ML-r²SCAN+rVV10 gives amorphous As53Zn27Ga12Zr8 oxide (remark: a learned potential made the glass) a ρ of 4.71 g cm⁻³.
ML-r²SCAN+rVV10 gives glassy GeSbTeSe (atomic ratio Ge:Sb:Te:Se = 34:28:22:16) (remark: a learned potential made the glass) a ρ of 5.51 g cm⁻³.
ML-r²SCAN+rVV10 gives amorphous Ti92Al8 oxide (remark: a learned potential made the glass) a ρ of 3.87 g cm⁻³.
ML-r²SCAN+rVV10 gives amorphous Si69H20Ti11 oxide (remark: a learned potential made the glass) a ρ of 2.38 g cm⁻³.
ML-r²SCAN+rVV10 predicts that amorphous Al40Si34Hf26 oxide (remark: a learned potential made the glass) has a ρ of 4.59 g cm⁻³.
ML-r²SCAN+rVV10 predicts that glassy La–P–Zr–O (15.2 at.% La, 12.5 at.% P, 6.1 at.% Zr and 66.2 at.% O) (remark: a learned potential made the glass) has a ρ of 4.92 g cm⁻³.
ML-r²SCAN+rVV10 gives amorphous Y73Si16Al11 oxide (remark: a learned potential made the glass) a ρ of 4.63 g cm⁻³.
ML-r²SCAN+rVV10 gives glassy ZrSbTeSe (atomic ratio Zr:Sb:Te:Se = 19:5:30:46) (remark: a learned potential made the glass) a ρ of 5.18 g cm⁻³.